Surrogate-model predictions

YbIn(110)/W$_{2}$B(001) stack by estimated r2SCAN+rVV10 => work of separation 3.2 J/m²
DyH$_{2}$(111)/Sn(100) stack by estimated r2SCAN+rVV10 => work of separation 1.39 J/m²
Fd-3m ZnAl2O4(100) on Fm-3m LiF(100) by estimated r2SCAN+rVV10 => work of separation 0.67 J/m²
ZrRh$_{3}$(100)/Ir$_{2}$Si(100) stack by estimated r2SCAN+rVV10 => work of separation 4.91 J/m²
Fm-3m TaN(100) on Pnma BaCu2Se2(001) by estimated r2SCAN+rVV10 (remark: this method failed a lab check: work of separation) => work of separation 1.8 J/m²
Ag(100)/Mo$_{3}$B$_{2}$(201) stack by estimated r2SCAN+rVV10 => work of separation 2.51 J/m²
Y$_{2}$C(10$\bar{1}$4)/CoGe$_{2}$(110) stack by estimated r2SCAN+rVV10 => work of separation 2.64 J/m²
P-6m2 MoC(11-20) on Pm-3m SrTl(110) by estimated r2SCAN+rVV10 => work of separation 2.06 J/m²
Fm-3m LiCl(100) on I222 Ag2BaSnS4(001) by estimated r2SCAN+rVV10 => work of separation 0.31 J/m²
I41/a CaMoO4(101) on P4/mbm RbAlF4(100) by estimated r2SCAN+rVV10 => work of separation 0.77 J/m²
NbIr$_{3}$(100)/CoPt(100) stack by estimated r2SCAN+rVV10 => work of separation 5.48 J/m²
ZnSe(100)/Cu$_{3}$NbS$_{4}$(100) stack by estimated r2SCAN+rVV10 => work of separation 1.01 J/m²
Fe$_{3}$Al$_{2}$Si$_{4}$(001)/NbRu(101) stack by estimated r2SCAN+rVV10 => work of separation 4.15 J/m²
Nb$_{4}$O$_{5}$(100)/FeNi$_{3}$(100) stack by estimated r2SCAN+rVV10 => work of separation 3.74 J/m²
Pm-3m YZn(100) on Fm-3m KI(100) by estimated r2SCAN+rVV10 (remark: this method failed a lab check: work of separation) => work of separation 0.37 J/m²
Pm-3m RuAl(111) on Pnma Ru2Si(100) by estimated r2SCAN+rVV10 => work of separation 6.2 J/m²
NiSi(011)/K$_{2}$PdCl$_{4}$(111) stack by estimated r2SCAN+rVV10 (remark: this method failed a lab check: work of separation) => work of separation 1.34 J/m²
WC(10$\bar{1}$0)/BaZrN$_{2}$(001) stack by estimated r2SCAN+rVV10 (remark: this method failed a lab check: work of separation) => work of separation 1.35 J/m²
Tl(0001)–MgB-terminated aluminium diboride-type MgB$_{2}$(10$\bar{1}$4) interface by estimated r2SCAN+rVV10 (remark: this method has passed no lab check, and failed one on pairs that react) => work of separation 1.3 J/m²
TaN(11$\bar{2}$0) (P$\bar{6}$2m)/W$_{5}$Si$_{3}$(110) stack by estimated r2SCAN+rVV10 => work of separation 2.98 J/m²
Na(100)/Ni$_{3}$N(10$\bar{1}$1) stack by estimated r2SCAN+rVV10 => work of separation 1.65 J/m²
P-3m1 BaMg2Sb2(10-11) on P63/mmc WSe2(0001) by estimated r2SCAN+rVV10 => work of separation 0.34 J/m²
TbTe(100)/Sc$_{2}$O$_{3}$(100) stack by estimated r2SCAN+rVV10 (remark: this method failed a lab check: work of separation) => work of separation 1.17 J/m²
Pnma PtGe(011) on Pbam PbZrO3(011) by estimated r2SCAN+rVV10 (remark: this method failed a lab check: work of separation) => work of separation 1.26 J/m²
cubic ZrO$_{2}$(111)/BaPbO$_{3}$(110) stack by estimated r2SCAN+rVV10 => work of separation 0.86 J/m²
P63mc MoN(10-10) on I4mm BaSrTi2O6(110) [perovskite (100)] by estimated r2SCAN+rVV10 (remark: this method failed a lab check: work of separation) => work of separation 2.16 J/m²
GaSb(100)/SiC(100) (F$\bar{4}$3m) stack by estimated r2SCAN+rVV10 => work of separation 3.26 J/m²
PrH$_{2}$(110)/KNdTe$_{2}$(10$\bar{1}$4) stack by estimated r2SCAN+rVV10 (remark: this method failed a lab check: work of separation) => work of separation 0.73 J/m²
NiSi(001)/KCl(100) stack by estimated r2SCAN+rVV10 (remark: this method failed a lab check: work of separation) => work of separation 0.39 J/m²
Co(0001)–fluorite-type CdF$_{2}$(110) interface by estimated r2SCAN+rVV10 (remark: this method failed a lab check: a work of adhesion's change between two substrates) => work of separation 1.14 J/m²
MoC(10$\bar{1}$0)/CuAl$_{2}$(110) stack by estimated r2SCAN+rVV10 => work of separation 3.61 J/m²
Fm-3m NbN(100) on P3121 IrGe4(10-11) by estimated r2SCAN+rVV10 => work of separation 1.81 J/m²